Provenance: each value below was estimated by a machine-learned model emulating the named method, and none was calculated or measured. Some random noise has been added.

Entry for a nitrogen interstitial defect adjacent to a ruthenium atom occupying a tungsten lattice site in 2H-WS2: ML-estimated HSE06 hybrid DFT binding energy (positive if bound) for neutral defects = 0.6 eV.
For reference, the ML-estimated HSE06 hybrid DFT association energy (neutral pair from neutral constituents, energy released on pairing) for a complex of a cadmium vacancy and an interstitial sulfur atom in CdTe is 1.2 eV.
The entry for the (Sb_Te–Li_Cd) defect complex in cubic cadmium telluride records the ML-estimated HSE06 hybrid DFT binding energy (positive if they attract) (between neutral defects) as 0.1 eV.
ML-estimated HSE06 hybrid DFT E_bind (neutral defects, positive if bound) for the Co interstitial adjacent to a Zr substitutional on Ge (Co_i–Zr_Ge) in quartz-type GeO2: 1.56 eV.
For the first-neighbour pair formed by substitutional Sc on the Mo site and a single C adatom in ML MoS2, we find the ML-estimated HSE06 hybrid DFT binding energy (separated minus paired, all defects neutral) to be 1.5 eV.
The short answer is that the ML-estimated HSE06 hybrid DFT neutral-state binding energy for one Br atom in place of a host S atom directly beside an added Pd atom on top of the layer in ML WS2 is 2.1 eV.
The ML-estimated HSE06 hybrid DFT number for the pair dissociation energy (energy needed to split the neutral pair into isolated neutral defects) of the Hf adatom adjacent to substitutional C on the S site in ML WS2 is 2.73 eV.
Modelling a defect pair of Ag on the In site and H on the O site (Ag_In–H_O) in bixbyite In2O3 (Ia-3) with ML-estimated HSE06 hybrid DFT, one finds that the binding energy (positive if they attract) (between neutral defects) is about 1.32 eV.
For Pt_i–Be_Ce in fluorite ceria, we find the ML-estimated HSE06 hybrid DFT pairing energy for neutral pair from neutral constituents (positive if bound) to be about 6.0 eV.
The ML-estimated HSE06 hybrid DFT value of the binding energy of the complex for neutral defects (energy released on pairing) for the S_O-S_O complex in cuprite Cu2O is about -0.6 eV.
Our ML-estimated HSE06 hybrid DFT estimate of the binding energy E_b for neutral defects (isolated defects minus complex) for a H-on-O substitution complexed with a Zn-on-Si substitution (HO–ZnSi) in zircon-type ZrSiO4 is 3.3 eV.
The ML-estimated HSE06 hybrid DFT data give the binding energy (positive if they attract) (between neutral defects) for B(i)–Cr(Ge) in rutile GeO2 (P42/mnm, #136) as 2.7 eV.
In ML-estimated HSE06 hybrid DFT, the pairing energy (isolated defects minus complex) for neutral defects associated with Fe on Si's site next to interstitial C in α-quartz SiO2 (P3221) is about 3.37 eV.
Result for the Y-on-Mo substitution immediately neighbouring the Li adatom in ML MoS2, ML-estimated HSE06 hybrid DFT level, neutral-pair binding energy: 2.0 eV.
